# Learned estimates of DFT results for materials that may not exist (not simulated directly)

a-HfO₂/largely disordered LaRe interface, with 4.5 interfacial O atoms per nm²
functional: ML-r2SCAN
remark: a learned potential made the glass
W_sep (unrelaxed): 3.42 J/m²

a-Al₂O₃/crystalline NbZrC₂ interface
functional: ML-r2SCAN
remark: a learned potential made the glass
W_sep (unrelaxed): 1.32 J/m²

a-Al₂O₃/Si₃Ti interface
functional: ML-r2SCAN
remark: a learned potential made the glass
W_sep (unrelaxed): 1.36 J/m²

largely disordered AuZr on amorphous Al2O3
functional: ML-r2SCAN
remark: a learned potential made the glass
W_sep (unrelaxed): 3.19 J/m²